ML-r²SCAN predicts that KLi6Gd3Ta4O18 (space group R-3m) has a hole effective mass of 3.4 m_e.

ML-r²SCAN+rVV10 gives C8H12Cd2O11 (space group P-1) a hole effective mass of 6.7 m_e.

ML-r²SCAN predicts that Sc4In2O9 (space group C2) has a hole effective mass of 4.1 m_e.

ML-r²SCAN+rVV10 predicts that C14H10Br2BaO4S2 (space group C2/c) has a hole effective mass of 7.0 m_e.

ML-r²SCAN+rVV10 gives Cs3LiU3S8 (space group R-3m) a hole effective mass of 7.8 m_e.

ML-r²SCAN+rVV10 gives CeTeAt (space group P4/nmm) a hole effective mass of 6.8 m_e.

ML-r²SCAN predicts that silver chromate (Ag2CrO4) (space group Pnma) has a hole effective mass of 2.94 m_e.

ML-r²SCAN+rVV10 gives C4H4O5N (space group P-1) a hole effective mass of 9.5 m_e.

ML-r²SCAN predicts that Ra2CeO4 (space group I4/mmm) has a hole effective mass of 1.55 m_e.

ML-r²SCAN+rVV10 predicts that Cs2PdSe16 (space group P-4b2) has a hole effective mass of 2.65 m_e.

ML-HSE06 gives Hf8O15 (space group P-1) a hole effective mass of 2.38 m_e.

ML-r²SCAN gives CsBTiO4 (space group Imm2) a hole effective mass of 3.8 m_e.

ML-r²SCAN gives SrMnS2 (space group Cmcm) a hole effective mass of 2.16 m_e.

ML-r²SCAN+rVV10 predicts that C3H6Cl4CuN2O (space group P2_1/c) has a hole effective mass of 7.4 m_e.

ML-r²SCAN+U predicts that PbCdCoO4 (space group Imma) has a hole effective mass of 2.80 m_e.

ML-r²SCAN predicts that Sr9Al2Ga2N10 (space group I-42d) has a hole effective mass of 3.09 m_e.

ML-HSE06 with spin-orbit coupling where it matters, averaged at 300 K, over all directions predicts that CaHgZn2S4 (space group I-42m) has a direction-averaged hole mass from HSE06 of 1.24 m_e.

ML-r²SCAN predicts that AmPO4 monazite has a hole effective mass of 16.7 m_e.

ML-r²SCAN+rVV10 predicts that LuAg3Cl6 (space group R-3) has a hole effective mass of 3.5 m_e.

ML-r²SCAN+rVV10 gives RbKPdSe2 (space group Imm2) a hole effective mass of 1.34 m_e.

ML-r²SCAN gives YSiO4Br (space group C2/m) a hole effective mass of 1.71 m_e.

ML-r²SCAN gives CaAsF7 (space group C2/m) a hole effective mass of 7.2 m_e.

ML-r²SCAN+U predicts that MgFeGaO(PO4)2 (space group Pnma) has a hole effective mass of 4.7 m_e.

ML-r²SCAN+rVV10 predicts that Sr5SnSb2 (space group Pnma) has a hole effective mass of 0.82 m_e.

ML-r²SCAN predicts that KZr2(AsO4)3 (space group R-3c) has a hole effective mass of 3.11 m_e.

ML-r²SCAN+U gives TlCrMo2S8 (space group P-3m1) a hole effective mass of 1.89 m_e.

ML-r²SCAN gives BaCu2O4 (space group I4_1/a) a hole effective mass of 7.4 m_e.

ML-r²SCAN predicts that Ag2ZnSiSe2S2 (space group P-1) has a hole effective mass of 1.17 m_e.

ML-r²SCAN+rVV10 predicts that KNaCuAsS4 (space group P-1) has a hole effective mass of 2.31 m_e.

ML-r²SCAN+rVV10 predicts that Tl3AsS4 (space group Pnma) has a hole effective mass of 1.06 m_e.

ML-r²SCAN, without spin-orbit coupling, averaged at 300 K, over all directions predicts that melilite-type Ba2CdGe2O7 has an avg. mh* of 4.7 m_e.

ML-r²SCAN, averaged at 300 K, over all directions gives Y3Sc5O12 (space group Ia-3d) an avg. mh* of 3.3 m_e.